Estimated by a model fitted to DFT

Calculations on the nearest-neighbour pair of a single Ge atom replacing Si and one N atom in place of a host Si atom in β-Si3N4 [P63/m] with ML-estimated HSE06 yield a binding energy associated with Ge_Si(0) + N_Si(-3) → Ge_Si–N_Si(-3) of 0.33 eV.

With ML-estimated HSE06, we obtain for Cl on S's site next to S on Mo's site in molybdenite (MoS2) [P63/mmc] a binding energy associated with Cl_S(0) + S_Mo(-1) → Cl_S–S_Mo(-1) of 1.28 eV.

With ML-HSE06, we obtain for Pd in interstitial configuration carrying total charge +2 in BAs [F-43m] (zinc-blende) a hopping barrier for long-range diffusion of 1.66 eV.

With ML-HSE06, we obtain for the first-neighbour pair formed by the Zn_Hf substitutional defect and a single Mg atom replacing Hf in hafnon (HfSiO4) (remark: shallow levels aren't counted) a thermodynamic -3/-4 level above the valence band of 2.24 eV.

Calculations on a complex of one W atom in place of a host Hf atom and W substituting for Hf at nearest-neighbour separation in polar orthorhombic HfO2 [Pca21] with estimated HSE06 (remark: shallow levels aren't counted) yield a transition level above valence band (-4/-6) of 5.55 eV.

With ML-r2SCAN, we obtain for the -1 state of the interstitial Sb atom in bixbyite In2O3 a migration enthalpy of 1.33 eV.

Calculations on one Be atom in an interstitial position as a nearest neighbour of one Cr atom in an interstitial position in monoclinic ZrO2 with surrogate HSE06 yield a fixed-charge binding energy (q = +4) of -0.45 eV.

With ML-predicted HSE06, we obtain for the nearest-neighbour pair of In substituting for Sc and substitutional Al on the Sc site in bixbyite Sc2O3 a binding energy (positive if they attract) (between neutral defects) of 0.1 eV.

Calculations on a nearest-neighbor pair of Nb substituting for Al and K replacing an Al atom in θ-Al2O3 [C2/m] with surrogate HSE06 yield a binding energy (positive if they attract) (between neutral defects) of 6.27 eV.

With surrogate HSE06, we obtain for a complex of an As_Ga substitution and a Cd atom occupying a Ga site in CuAu-I ordered InGaAs2 (an ordered alloy) a reaction energy gain for As_Ga(+1) + Cd_Ga(-1) → As_Ga–Cd_Ga(0) of 0.33 eV.

With ML-estimated HSE06, we obtain for a complex of a vanadium interstitial defect and a sodium interstitial defect in C (carbon) [Fd-3m] (remark: shallow levels aren't counted) a transition level above valence band (+2/+1) of 2.28 eV.

Calculations on the Sb-on-Ge substitution as a nearest neighbour of the Y-on-Ge substitution in rutile GeO2 [P42/mnm] with surrogate HSE06 (remark: shallow levels aren't counted) yield a E(+1/0) − E_VBM of 0.34 eV.

Calculations on Cl on N's site next to interstitial Li in wurtzite GaN with ML-predicted HSE06 yield a reaction energy gain for Cl_N(+2) + Li_i(+1) → Cl_N–Li_i(+3) of -0.85 eV.

Calculations on the K_i-Li_i pair in α-quartz SiO2 with ML-estimated HSE06 yield a binding energy (positive if they attract) (K_i(-1) + Li_i(+1) → K_i–Li_i(0)) of 2.09 eV.

With ML-predicted HSE06, we obtain for In on Ga's site next to interstitial Co in beta-Ga2O3 [C2/m] a fixed-charge binding energy for In_Ga(0) + Co_i(+2) → In_Ga–Co_i(+2) of -0.07 eV.

With ML-HSE06, we obtain for the nearest-neighbour configuration of the H interstitial and Ge on the Si sublattice in 4H-SiC (remark: shallow levels aren't counted) a +1/-1 charge-state transition energy above the VBM of 1.85 eV.